CoRhAl2 in P4/mmm was studied in ML-r2SCAN, where its elastic modulus c66 equals 137.5 GPa.

Within ML-r2SCAN, MnNi5Ir2 in P4/mmm is found to have an E_coh of 5.14 eV atom⁻¹.

AuTa2S6 in C2/m was studied in ML-r²SCAN+rVV10, where its average sound velocity equals 2.14 km/s.

La2RhPdP2O2 in P-4m2 was studied in ML-r2SCAN, where its reflectance (λ = 450 nm) equals 34.0 %.

Within ML-r2SCAN, Sc8Co2Mg in C2/m is found to have a formation energy with SOC of -0.05 eV atom⁻¹.

SnYRhPt in Amm2 was studied in ML-r2SCAN, where its interband ε2 at 1.5 eV equals 21.6.

Sc14As2H13S2N3O9 in P1 was studied in ML-r²SCAN+rVV10, where its E_coh equals 5.35 eV atom⁻¹.

TbBSe3 in Pna2_1 (at a temperature of 300 K) was studied in ML-r2SCAN, where its phonon thermal conductivity parallel to c equals 1.45 W/mK.